Output of a DFT surrogate (not calculations).

SrCaSi (space group Pnma), vanadium-on-Si substitution
functional: ML-HSE06
remark: further charges may be stable
transition level above valence band (+1/0): 0.33 eV

K2Pt(CN)4 (space group Imma), S_N
functional: ML-HSE06
remark: further charges may be stable
transition level above valence band (+1/0): 2.11 eV

Sr2TaVO6 (space group P21/c), Ta vacancy
functional: ML-HSE06
remark: further charges may be stable
transition level above valence band (+1/0): 0.59 eV

KNa2BiO3 (space group Pmmn), Cl_O
functional: ML-r2SCAN with HSE06 band edges
remark: further charges may be stable
transition level above valence band (+1/0): 2.32 eV